Formula & Symmetry & Functional & Photovoltaic efficiency limit of a 0.5 μm film from direct optical transitions [%] \\
\hline
BaLaZnNbO6 & P1, no. 1 & ML-r2SCAN shifted to the HSE06 gap & 0.1 \\
Li2TlTaSe4 & I-42m, no. 121 & ML-r2SCAN shifted to the HSE06 gap & 5.2 \\
BiSbTeSe2 & R3m, no. 160 & ML-r2SCAN shifted to the HSE06 gap & 15.9 \\
CdZnS2 & C222, no. 21 & ML-r2SCAN shifted to the HSE06 gap & 10.5 \\
Cs2FrOsO4 & C2, no. 5 & ML-r2SCAN shifted to the HSE06 gap & 9.9 \\
CaU2Tl2Br8O4 & P2_1/m, no. 11 & ML-r2SCAN+rVV10 shifted to the HSE06 gap & 4.4 \\
Na3Li2ReSbBr12 & Pbcn, no. 60 & ML-r2SCAN+rVV10 shifted to the HSE06 gap & 8.9 \\
Fe4(Te4O10)(NO4)4 & P-1, no. 2 & ML-r2SCAN shifted to the HSE06 gap & 0.3 \\
C8H30N4O24Co2 & P-1, no. 2 & ML-r2SCAN+rVV10 shifted to the HSE06 gap & 0.0 \\
KLiSr2Br6 & R3, no. 146 & ML-r2SCAN+rVV10 shifted to the HSE06 gap & 0.0 \\
NH4Fe(CO3)(OH)2 & Pnma, no. 62 & ML-r2SCAN+rVV10 shifted to the HSE06 gap & 0.1 \\
Tl2HgGeS4 & I-42m & ML-r2SCAN+rVV10 shifted to the HSE06 gap & 11.6 \\
Ba2Sr(HPO4)2(H2PO4)2 & P2_1/c, no. 14 & ML-r2SCAN shifted to the HSE06 gap & 0.0 \\
MgMnSn2O6 & P2_1/c, no. 14 & ML-r2SCAN+U shifted to the HSE06 gap & 4.2 \\
Li4ICl3 & Cmmm, no. 65 & ML-r2SCAN+rVV10 shifted to the HSE06 gap & 0.0 \\
C9H19ClN2O2S2Si & Pc, no. 7 & ML-r2SCAN+rVV10 shifted to the HSE06 gap & 0.0 \\